crystal, symmetry, functional, vibrational energy at 0 K [meV atom⁻¹]
Tl2Se2O7, C2/c, ML-r²SCAN, 60
Ag2PoCl6, Fm-3m, ML-r²SCAN+rVV10, 22